Estimated by a model fitted to DFT

According to surrogate HSE06, a nearest-neighbor pair of strontium on the hafnium site and niobium replacing a hafnium atom in o-HfO2 [Pca21] has an energy gain upon Nb_Hf(-3) + Sr_Hf(-2) → Nb_Hf–Sr_Hf(-5) of -0.58 eV. At the ML-predicted r2SCAN level, substitutional Ta on the Si sublattice diffusing with a Si vacancy with charge -2 in SiC [F-43m] (3C) shows a long-range migration barrier of 3.69 eV. At the estimated HSE06 level, substitutional Au on the Si site in the first coordination shell of the Al_Si substitutional defect in diamond cubic Si shows a binding energy (positive if they attract) (Al_Si(-1) + Au_Si(-1) → Al_Si–Au_Si(-2)) of 0.31 eV. At the ML-HSE06 level, B on Al's site next to Ta on Al's site in α-Al2O3 shows a fixed-charge binding energy for B_Al(0) + Ta_Al(-1) → B_Al–Ta_Al(-1) of 1.55 eV.